Learned estimates of DFT results for real and hypothetical materials (not calculations)

ML-r2SCAN+rVV10 run on cubic NiAl(110) on a Ca₃VC₃(010) (Cmcm) substrate finished: shortest interatomic distance across the interface = 2.12 angstrom
ML-r2SCAN+rVV10 run on tetragonal SnO₂(100) on a P-AuBr(001) substrate finished: shortest interatomic distance across the interface = 3.05 angstrom
ML-r2SCAN+rVV10 run on fcc Al(110) on a rhombohedral NaScO₂(0001) substrate finished: shortest interatomic distance across the interface = 2.80 angstrom
ML-r2SCAN+rVV10 run on Fm-3m Na2O(111) on I4/mcm Ta2Ni(110) finished: shortest interatomic distance across the interface = 2.03 angstrom
ML-r2SCAN+rVV10 run on hexagonal Ti(0001) on a tetragonal Ba₂OTe(001) substrate finished: shortest interatomic distance across the interface = 2.84 angstrom
ML-r2SCAN+rVV10 run on cuprite Cu₂O(111) on a rhombohedral Tl₂O(0001) substrate finished: shortest interatomic distance across the interface = 2.46 angstrom
ML-r2SCAN+rVV10 run on CaFe2O4-type SrY₂O₄(001) on a c-BN(110) substrate finished: shortest interatomic distance across the interface = 1.47 angstrom
ML-r2SCAN+rVV10 run on rhombohedral RbSmSe₂(101̄4) on a trigonal Ge₂Sb₂Te₅(0001) substrate finished: shortest interatomic distance across the interface = 3.50 angstrom
ML-r2SCAN+rVV10 run on delafossite PtCoO₂(011̄2) on an orthorhombic Ba₂ZnAs₂(010) substrate finished: shortest interatomic distance across the interface = 2.49 angstrom
ML-r2SCAN+rVV10 run on bcc Mo(111) on a Pt₂Ga(0001) (P6₃/mmc) substrate finished: shortest interatomic distance across the interface = 2.55 angstrom
ML-r2SCAN+rVV10 run on tetragonal Nb₅Te₄(110) on a double perovskite Ca₃WO₆(001) substrate, fit 2 finished: shortest interatomic distance across the interface = 1.99 angstrom
ML-r2SCAN+rVV10 run on WC-type MoP(0001) on a cubic HfO₂(111) substrate finished: shortest interatomic distance across the interface = 2.07 angstrom
ML-r2SCAN+rVV10 run on hexagonal TiSe(101̄0) on a cubic SrTl(100) substrate, fit 4 finished: shortest interatomic distance across the interface = 2.85 angstrom
ML-r2SCAN+rVV10 run on fcc Au(111) on a perovskite GdGaO₃(100) substrate finished: shortest interatomic distance across the interface = 2.29 angstrom
ML-r2SCAN+rVV10 run on Im-3m V(111) on R-3c In2O3(0001) finished: shortest interatomic distance across the interface = 1.89 angstrom
ML-r2SCAN+rVV10 run on hexagonal C(0001) on a monoclinic MnPS₃(001) substrate, fit 2 finished: shortest interatomic distance across the interface = 3.53 angstrom